Machine-learning estimates, not calculations

surrogate HSE06 run on wurtzite GaN, Ag substituting for Ga in the first coordination shell of the Ga vacancy (remark: shallow levels aren't counted) finished: -2/-3 ionization level above the VBM = 2.46 eV
ML-predicted HSE06 run on cubic GaP, single La atom replacing Ga and the V_P defect side by side finished: E_B (neutral) = 1.31 eV
ML-r2SCAN run on AlAs, Be on interstitial sites in charge state +2, zinc-blende finished: energy barrier for diffusion (excluding formation) = 0.49 eV
estimated HSE06 run on o-HfO2 in Pca21, Ba_Hf-La_Hf pair finished: binding energy (positive if they attract) (Ba_Hf(0) + La_Hf(-1) → Ba_Hf–La_Hf(-1)) = 0.29 eV
surrogate HSE06 run on zincite (ZnO), S_O substitutional defect as a nearest neighbour of the Ta_Zn substitutional defect (remark: shallow levels aren't counted) finished: ε(+3/+2) referenced to the valence band edge = 1.7 eV
ML-r2SCAN run on BeO in P63mc, migration of interstitial tungsten, wurtzite, charge +3 finished: kinetic barrier to long-range diffusion = 2.26 eV
ML-HSE06 run on HfZrO4 in Pc, In on Hf's site next to P on Hf's site, an ordered alloy finished: binding energy of the -4 complex = -0.11 eV
ML-r2SCAN run on In2O3, Ga in interstitial configuration in charge state +3, bixbyite finished: migration barrier = 1.02 eV
surrogate r2SCAN run on hcp Ti, O substituting Ti and migrating via a Ti vacancy finished: diffusion barrier = 1.22 eV
surrogate r2SCAN run on ZrO2, interstitially diffusing Al in charge state +3, tetragonal finished: hopping barrier for long-range diffusion = 1.92 eV
ML-estimated HSE06 run on 2H-AlN, single C interstitial next to Ca substituting for Al finished: binding energy (positive if they attract) (Ca_Al(-1) + C_i(-2) → Ca_Al–C_i(-3)) = -0.44 eV
estimated HSE06 run on orthorhombic Si2N2O, F_N-Nb_Si complex finished: pair binding energy at total charge -1 = 1.29 eV
surrogate HSE06 run on tetragonal GeO2, H_i defect directly beside the La_Ge substitutional defect (remark: shallow levels aren't counted) finished: +1/0 thermodynamic level (from VBM) = 0.56 eV
ML-estimated HSE06 run on alpha-quartz SiO2 in P3221, Be replacing a Si atom paired with substitutional Ga on the Si sublattice finished: binding energy evaluated at mid-gap = -1.11 eV
ML-predicted HSE06 run on β-Ga2O3, extra H atom between lattice sites immediately neighbouring an extra Fe atom between lattice sites (remark: shallow levels aren't counted) finished: transition level above valence band (+3/+2) = 1.75 eV
ML-estimated r2SCAN run on NiSi2 in Fm-3m, Mg_Si with a neighbouring V_Si, fluorite-type finished: energy barrier for diffusion (excluding formation) = 2.06 eV
ML-HSE06 run on zinc-blende SiGe in F-43m, As on the Si sublattice next to Se substituting for Ge, an ordered alloy finished: binding energy (attraction positive) for As_Si(+1) + Se_Ge(0) → As_Si–Se_Ge(+1) = 0.82 eV
estimated HSE06 run on zinc-blende ZnS in F-43m, Mg on Zn's site next to Na on Zn's site finished: binding energy of the 0 complex = 0.09 eV
ML-HSE06 run on germanium, Cr on the Ge site paired with a Ge vacancy carrying total charge -2 finished: migration enthalpy = 1.29 eV
surrogate HSE06 run on rhombohedral perovskite LaAlO3, Na replacing a La atom paired with substitutional Sn on the Al sublattice (remark: shallow levels aren't counted) finished: +1/0 level relative to the VBM = 0.28 eV
ML-estimated HSE06 run on zinc-blende ZnTe, aluminum at a zinc site next to a vacant zinc site finished: binding energy of the neutral pair = 2.42 eV
surrogate r2SCAN run on Cu2O in Pn-3m, Bi migration by the interstitial mechanism, cuprite, charge +5 finished: kinetic barrier to long-range diffusion = 1.4 eV
ML-predicted HSE06 run on cassiterite (SnO2), 1NN complex of the Ga-on-O substitution with the Si_Sn substitutional defect finished: binding energy for Ga_O(+1) + Si_Sn(0) → Ga_O–Si_Sn(+1) = 1.61 eV
estimated HSE06 run on 4H-SiC, Br on C's site next to Zn on Si's site finished: complex binding energy, Br_C(+3) + Zn_Si(-2) → Br_C–Zn_Si(+1) = 3.65 eV